Crystal	Symmetry	Case	Functional	Remark	Result
Mg3CdSb4	P21	at 300 K	ML-r2SCAN+rVV10	-	isotopically pure lattice thermal conductivity 1.74 W/(m·K)
CuSnBi	P-6m2	(10-10) surface	ML-RPBE	-	O adsorption energy (RPBE) 0.95 eV
amorphous Zr51Mo39Ni10	-	-	ML-DFT-r2SCAN	a learned potential made the glass; the modulus is about 15% above a fully relaxed glass's	tensile modulus 88 GPa
Ccce AuSn4(001) on Pm-3m KMgF3(100)	-	-	ML-r2SCAN+rVV10 with HSE06 band edges	this method failed a lab check	electron Schottky barrier 4.51 eV
W (110) [Im-3m]/Bi2MgO6 (110) [P42/mnm] interface	-	-	ML-r2SCAN+rVV10	this method failed a lab check	ideal work of separation (W_sep) 5.56 J m-2
BeMn2F6	I41/acd	-	ML-r2SCAN+U	-	estimated electronic band gap 4.59 eV
Fe2Hf3In	P4/mmm	-	ML-DFT-r2SCAN	-	plasma frequency ωp 3.34 eV
LaN6Ta4	Cmcm	neutral N vacancy (V_N), N-rich	ML-DFT (LDA)	-	E_f 3.03 eV
Ni2Pt3Sc2Zn2	I4/mmm	neutral Ni vacancy (V_Ni), Ni-rich	ML-DFT-r2SCAN	-	E_f 0.63 eV
BaWO4	P21/c	interstitial H	ML-DFT-HSE06	further charges may be stable	(0/-) thermodynamic transition level above the valence band edge 4.56 eV
BaTe (100) [Fm-3m]/MgS (100) [Fm-3m] interface, coincidence cell 2	-	-	ML-r2SCAN+rVV10	this method failed a lab check	ideal work of separation (W_sep) 0.37 J m-2
AgYTe2 (100) [P-421m]/HfSiO4 (110) [I41/amd] interface	-	-	ML-r2SCAN+rVV10	this method failed a lab check	ideal work of separation (W_sep) 0.55 J m-2
CsK2Si2NH4F20	P1	(1-11) surface	ML-DFT-r2SCAN	-	E_vac − E_VBM 9.07 eV
non-crystalline Hf0.45Si0.32Ba0.23O1.77	-	-	ML-r2SCAN+rVV10	a learned potential made the glass	tensile modulus 79 GPa
ZrO2 (100) (polar orthorhombic hafnia type)–Zr (0001) interface	-	-	ML-r2SCAN+rVV10	this method failed a lab check	separation work 2.70 J m-2
La2Se5Zr	Pnma	-	ML-r2SCAN+rVV10	without LO-TO splitting	highest-frequency Γ mode without LO–TO splitting 231 cm^-1